- BPtNCl8 in P4mm, tetragonal: ML-DFT-HSE06 predicted bandgap energy 2.55 eV
- amorphous Si61Ta23La16 oxide: ML-DFT-HSE06 (remark: a learned potential made the glass) predicted electronic band gap taking tail states into account 5.33 eV
- CdTi(BO3)2 in R-3, rhombohedral: ML-HSE06 with spin-orbit coupling where it matters, over all directions electron effective mass 3.8 m0
- KAs(CO3)2 in Pc, monoclinic, (10-1) slab: ML-r2SCAN+rVV10 γ_surf 0.30 J/m2
- TcCoB in Pnma, (001) surface: ML-DFT-r2SCAN E_ads of NH3 (r2SCAN) -1.22 eV
- Mg31AuC48 in Cm, monoclinic: ML-r2SCAN+rVV10 compression modulus 116 GPa
- CuAl2Cr3S8 in R3m, rhombohedral, at T = 300 K: ML-DFT-r2SCAN κ_lat without phonon-isotope scattering 12.8 W/(m·K)
- SrLa2Mn6Rh7O24 in R-3, rhombohedral: ML-DFT-HSE06 predicted bandgap energy 1.52 eV
- CsRbLi2Sn2S2O2 in C2221, orthorhombic: ML-DFT-r2SCAN predicted bandgap energy 2.19 eV
- Mg7Ga in Fm-3m, (110) surface: ML-DFT-r2SCAN γ_surf 0.72 J/m2
- interface of InAlAs (37.5% In) with AlGaAs (43.75% Al) (substrate: Ge(110)): ML-HSE06 + SOC (remark: this method failed a lab check) conduction band offset E_c(Al0.4375Ga0.5625As) − E_c(In0.375Al0.625As) 0.25 eV
- Sc3Pd2Ag in P4/mmm, tetragonal: ML-DFT-r2SCAN predicted bandgap energy 0.00 eV
- lanthanum pyrosilicate (La2Si2O7) in Fd-3m, cubic, O diffusing interstitially, ion charge: -2, path: the easiest: ML-r2SCAN on a learned potential's paths migration energy 0.91 eV
- P-3m1 CaI2(0001) on P63mc CdS(0001)A: ML-r2SCAN+rVV10 with HSE06 band edges valence band offset E_v(CaI2) − E_v(CdS) -1.02 eV
- amorphous Zr0.6Be0.4O1.6/GaN stack: ML-r2SCAN with hybrid band edges (remark: a learned potential made the glass; this method failed a lab check) conduction band discontinuity (Zr0.6Be0.4O1.6 minus GaN) 1.66 eV
- Mg3ZrMn2Si3O15 in C2/c, monoclinic: ML-PBE0 static k value 14.6